ML estimates for possibly hypothetical materials:

AgAu(OH)2 in C2 | ML-DFT-r2SCAN | E: 36 GPa
Ba4GaNb3 in Pmm2 | ML-DFT-PBEsol | E: 22 GPa
gold tin gallium oxide (Au3Sn2Ga3O6) in I-43m | ML-r2SCAN+rVV10 | E: 91 GPa
Nb5Zn2Fe6Si3 in I4/m | ML-DFT-r2SCAN | E: 223 GPa
Zn3Li3Si3AsO13 in C2/m | ML-DFT-r2SCAN | E: 148 GPa
Zr5CuIn3 intermetallic in P-62m | ML-DFT-r2SCAN | E: 136 GPa
Hf2Rh5Ga intermetallic in Pbam | ML-DFT-r2SCAN | E: 257 GPa
terbium palladium fluoride (TbPd2F8) in C2/m | ML-DFT-r2SCAN | E: 52 GPa
palladium hafnium fluoride (PdHfF6) in R-3 | ML-DFT-r2SCAN | E: 40 GPa
Sc8CO3 in C2/m | ML-r2SCAN+rVV10 | E: 143 GPa
Na2Se2O5 in P1 | ML-r2SCAN+rVV10 | E: 42 GPa
palladium copper silicide (Pd6Cu2Si) in P42/mnm | ML-DFT-r2SCAN | E: 142 GPa